Machine-learning estimates, not calculations

## Co2MnSi(110) [Fm-3m] covered by Hf5Te4(110) [I4/m]
ML-r²SCAN+rVV10 results
work of separation: 2 J/m²

## sodium fluoride (110)/lead(001) interface
ML-r²SCAN+rVV10 results
remark: this method failed a lab check: a work of adhesion's change between two substrates
work of separation: 0.3 J/m²

## tin telluride (100) [Fm-3m] covered by ditantalum nitride (0001) [P-31m]
ML-r²SCAN+rVV10 results
remark: this method failed a lab check: work of separation
work of separation: 2.7 J/m²

## AlInN2(010) [Pmc21] [wurtzite (10-10)] covered by MgPdF6(01-12) [R-3]
ML-r²SCAN+rVV10 results
work of separation: 1.3 J/m²

## ditantalum boride (101)/barium(110) interface
ML-r²SCAN+rVV10 results
remark: this method has passed no lab check, and failed one on pairs that react
work of separation: 1.9 J/m²

## potassium peroxide (111) [Cmce] covered by KNdTe2(0001) [R-3m]
ML-r²SCAN+rVV10 results
work of separation: 0.7 J/m²

## hafnium trisulfide (001) [P21/m] covered by calcium metaantimonate (11-20) [P-31m]
ML-r²SCAN+rVV10 results
work of separation: 0.3 J/m²

## Ni3Sn4(001) [C2/m] covered by hafnium carbide (100) [Fm-3m]
ML-r²SCAN+rVV10 results
work of separation: 1.6 J/m²

## VSi-terminated trivanadium silicide (001)/rhodium(001) interface
ML-r²SCAN+rVV10 results
remark: this method has passed no lab check, and failed one on pairs that react
work of separation: 5.8 J/m²

## P63/mmc Ti(10-10) on C2/c SrAl4O7(110)
ML-r²SCAN+rVV10 results
remark: this method failed a lab check: work of separation
work of separation: 2.4 J/m²

## TmIn3(111) [Pm-3m] covered by CuAu3(111) [Pm-3m]
ML-r²SCAN+rVV10 results
work of separation: 2.2 J/m²

## Pbcn FeAl3Si2(100) on P42/mnm CoGa3(001)
ML-r²SCAN+rVV10 results
work of separation: 2.7 J/m²

## Ag2BaSnS4(001) [I222] covered by AgCd2GaS4(100) [Pmn21]
ML-r²SCAN+rVV10 results
work of separation: 0.8 J/m²

## zirconium trialuminide (101) [I4/mmm] covered by magnesium(0001) [P63/mmc]
ML-r²SCAN+rVV10 results
work of separation: 1.8 J/m²

## R-3m GeSb2Te4(0001) on I41/a CaZnF4(001)
ML-r²SCAN+rVV10 results
work of separation: 0.3 J/m²

## scandium phosphate (100)/potassium(110) interface
ML-r²SCAN+rVV10 results
remark: this method failed a lab check: a work of adhesion's change between two substrates
work of separation: 0.7 J/m²

## cobalt(0001) [P63/mmc] covered by silver subfluoride (10-10) [P-3m1]
ML-r²SCAN+rVV10 results
work of separation: 1.9 J/m²

## titanium(0001) [P63/mmc] covered by LuPd(110) [Pm-3m]
ML-r²SCAN+rVV10 results
work of separation: 3.2 J/m²

## Pnma BaI2(100) on I41/a CaZnF4(001)
ML-r²SCAN+rVV10 results
work of separation: 0.4 J/m²

## LaMg3(100) [Fm-3m] covered by Cr3C(011) [Pnma]
ML-r²SCAN+rVV10 results
work of separation: 3.1 J/m²

## In(101) on Cu2O(111) (cuprite structure)
ML-r²SCAN+rVV10 results
remark: this method failed a lab check: a work of adhesion's change between two substrates
work of separation: 1.3 J/m²

## titanium carbide (100) [Fm-3m] covered by HgIn(01-12) [R-3m]
ML-r²SCAN+rVV10 results
work of separation: 1.4 J/m²

## Os(0001) on Ga2O3(010) (β-gallia structure)
ML-r²SCAN+rVV10 results
remark: this method failed a lab check: a work of adhesion's change between two substrates
work of separation: 2.2 J/m²

## niobium-germanium(100) [Pm-3n] covered by LaRh(010) [Cmcm]
ML-r²SCAN+rVV10 results
work of separation: 2.5 J/m²